Estimates for ideal, clean interfaces

## AlAs (111)A/SrMg₂As₂ (0001)
estimated r2SCAN+rVV10 results
ideal work of separation (W_sep): 1 J/m^2

## TiH₂ (101)/TaMoN (001)
estimated r2SCAN+rVV10 results
ideal work of separation (W_sep): 1.5 J/m^2

## Ta₆S (001)/NaI (110)
estimated r2SCAN+rVV10 results
remark: this method failed a lab check: work of separation
ideal work of separation (W_sep): 0.7 J/m^2

## TiO (201̄)/TiRu (100)
estimated r2SCAN+rVV10 results
ideal work of separation (W_sep): 3.5 J/m^2

## NbSi₂ (0001)/ScPd₃ (111)
estimated r2SCAN+rVV10 results
ideal work of separation (W_sep): 3.8 J/m^2

## Cr (110) bonded to In₂O₃ (112̄0) (corundum type)
estimated r2SCAN+rVV10 results
remark: this method failed a lab check: a work of adhesion's change between two substrates
separation work: 3.4 J/m^2

## ScB₂ (0001)/A15 W (111)
estimated r2SCAN+rVV10 results
ideal work of separation (W_sep): 6.3 J/m^2

## Im-3m Na(110) on P42/mnm TiO2(101)
estimated r2SCAN+rVV10 results
remark: this method failed a lab check: work of separation
ideal work of separation (W_sep): 1.3 J/m^2

## FePt (100)/Co₂MnGa (110)
estimated r2SCAN+rVV10 results
ideal work of separation (W_sep): 4.4 J/m^2

## Y₃Ge₅ (011)/NbIr (100)
estimated r2SCAN+rVV10 results
ideal work of separation (W_sep): 3.5 J/m^2

## Tl (0001) bonded to calcite-type MgCO₃ (101̄4)
estimated r2SCAN+rVV10 results
remark: this method failed a lab check: a work of adhesion's change between two substrates
separation work: 0.4 J/m^2

## Ni₃Si (111)/ScPd₃ (111)
estimated r2SCAN+rVV10 results
ideal work of separation (W_sep): 3.6 J/m^2

## Fm-3m CaO(100) on P63mc InN(10-10)
estimated r2SCAN+rVV10 results
ideal work of separation (W_sep): 1.1 J/m^2

## SrHg (100)/B₆O (0001)
estimated r2SCAN+rVV10 results
remark: this method failed a lab check: work of separation
ideal work of separation (W_sep): 2.2 J/m^2

## TiSe₂ (0001)/ScPt₃ (111)
estimated r2SCAN+rVV10 results
ideal work of separation (W_sep): 1.5 J/m^2

## Ta₂C (0001)/HoHg (100)
estimated r2SCAN+rVV10 results
ideal work of separation (W_sep): 3.4 J/m^2